These calculated values have been blurred a little, so none is exact

Q: What does approximate HSE06 give for the K interstitial with charge +1 in wurtzite AlN (remark: r2SCAN's barrier changed by +0.34 eV from the smaller supercell to the larger, so it may not be converged in the cell's size)?
A: The long-range migration barrier (within the (0 0 1) plane) is 0.87 eV.

Q: What does approximate r2SCAN give for B_i in the -1 charge state in BeO in P63mc (wurtzite)?
A: The energy barrier for diffusion (excluding formation) (within the (0 0 1) plane) is 0.71 eV.

Q: What does approximate HSE06 give for the +2 state of Zr(i) in CaF2 (fluorite-type, unpaired electrons: 2) (remark: r2SCAN's barrier changed by -0.58 eV from the smaller supercell to the larger, so it may not be converged in the cell's size; The lowest form's or the saddle's largest moves, in the smaller cell and then in HSE06, add up to over 0.8 Å, so HSE06's value is less sure)?
A: The diffusion barrier (in all three dimensions) is 3.58 eV.

Q: What does approximate HSE06 give for Zn in interstitial configuration, q = 0 in BN (hexagonal)?
A: The long-range migration barrier (within the (0 0 1) plane) is 0.34 eV.

Task: estimate the approximate r2SCAN result for Sn hopping via vacancies in HfO2 in Pca21 (polar orthorhombic, on Hf's site, paired with a vacancy of Hf, charge -4) (remark: The r2SCAN search in the smaller supercell gave a path whose top lies 0.5 eV above this path's highest saddle in that same cell; The r2SCAN search in 96 sites also met a path whose top is at only about 2.2 eV).
Answer: rate-limiting migration barrier (along [0 0 1]) 2.53 eV